Surrogate-model predictions

crystal; method; remark; result
Bi2O2Te(112) covered by HfSi(001); surrogate r2SCAN+rVV10; this method failed a lab check: work of separation; work of interfacial separation 1.87 J/m²
MgBr2(0001) covered by SrCaGe(100); surrogate r2SCAN+rVV10; -; work of interfacial separation 0.34 J/m²
Pm-3m ScPt(111) on Cmcm HfTe5(010); surrogate r2SCAN+rVV10; -; work of interfacial separation 1.54 J/m²
P-1 HfZrO4(001) [baddeleyite (001)] on I41/a CaMoO4(001); surrogate r2SCAN+rVV10; -; work of interfacial separation 2.27 J/m²
CaGe2O5(10-1) covered by ThN(100); surrogate r2SCAN+rVV10; this method failed a lab check: work of separation; work of interfacial separation 3.17 J/m²
Mo(110) covered by Nb6C5(11-1); surrogate r2SCAN+rVV10; -; work of interfacial separation 4.12 J/m²
NiO(100) covered by GaAs(110); surrogate r2SCAN+rVV10; -; work of interfacial separation 0.7 J/m²
BaTiSi3O9(0001) covered by PtTe(0001); surrogate r2SCAN+rVV10; this method failed a lab check: work of separation; work of interfacial separation 0.41 J/m²
P4/mmm NbRu(111) on I4/m Hf5Te4(110); surrogate r2SCAN+rVV10; -; work of interfacial separation 2.59 J/m²
cubic GeTe(111) covered by Ti3Se4(11-20); surrogate r2SCAN+rVV10; this method failed a lab check: work of separation; work of interfacial separation 0.44 J/m²
NiAl(111) covered by HoRh(110); surrogate r2SCAN+rVV10; -; work of interfacial separation 3.31 J/m²
hexagonal CdSe(0001)A covered by ZnTe(111)B; surrogate r2SCAN+rVV10; -; work of interfacial separation 1.26 J/m²
YSF(0001) covered by Ti2AlN(0001); surrogate r2SCAN+rVV10; this method failed a lab check: work of separation; work of interfacial separation 1.44 J/m²
V2GaC(0001) covered by TaS2(0001); surrogate r2SCAN+rVV10; -; work of interfacial separation 3.24 J/m²
YPt3(100) covered by ZrGe(110); surrogate r2SCAN+rVV10; -; work of interfacial separation 3.83 J/m²
ScPd3(110) covered by NbP(001); surrogate r2SCAN+rVV10; -; work of interfacial separation 3.89 J/m²
RuAl(110) on BaO-ended BaZrO3(001) (cubic perovskite structure); surrogate r2SCAN+rVV10; this method failed a lab check: a work of adhesion's change between two substrates; work of separation (WoS) 0.98 J/m²
Im-3m Cr(100) on R-3m PtTe(0001); surrogate r2SCAN+rVV10; -; work of interfacial separation 1.76 J/m²
P41212 SiO2(101) on Pnnm CaBr2(110); surrogate r2SCAN+rVV10; -; work of interfacial separation 1.65 J/m²
Fm-3m Ag(111) on I-42d SiO2(101); surrogate r2SCAN+rVV10; this method failed a lab check: work of separation; work of interfacial separation 1.59 J/m²
FeNi3(110) covered by VH2(111); surrogate r2SCAN+rVV10; -; work of interfacial separation 3.57 J/m²
Mg3NF3(100) covered by TiAl(001); surrogate r2SCAN+rVV10; this method failed a lab check: work of separation; work of interfacial separation 1.47 J/m²
Cu2CdGeTe4(001) covered by cubic GeTe(110); surrogate r2SCAN+rVV10; -; work of interfacial separation 0.45 J/m²
NdCuS2(001) covered by HfTe2(0001); surrogate r2SCAN+rVV10; this method failed a lab check: work of separation; work of interfacial separation 0.3 J/m²
P213 CoSi(100) on I4/m Ba2CaWO6(110); surrogate r2SCAN+rVV10; this method failed a lab check: work of separation; work of interfacial separation 1.76 J/m²
tetragonal GeO2(100) covered by CdP2(100); surrogate r2SCAN+rVV10; -; work of interfacial separation 0.41 J/m²
Lu2Ti2O7(110) covered by Co2FeSi(110); surrogate r2SCAN+rVV10; this method failed a lab check: work of separation; work of interfacial separation 1.37 J/m²
Pm-3m MgAg(100) on P4/mmm CoPt(100); surrogate r2SCAN+rVV10; -; work of interfacial separation 3.39 J/m²
ZnSiO3(100) covered by VIr3(111); surrogate r2SCAN+rVV10; this method failed a lab check: work of separation; work of interfacial separation 1.75 J/m²
Ti5Se4(100) covered by Pt2Ge3(100); surrogate r2SCAN+rVV10; -; work of interfacial separation 1.2 J/m²
Bi2MgO6(110) covered by Si(111); surrogate r2SCAN+rVV10; -; work of interfacial separation 5.5 J/m²
AlTi4N3(0001) covered by SrSn(010); surrogate r2SCAN+rVV10; -; work of interfacial separation 1.83 J/m²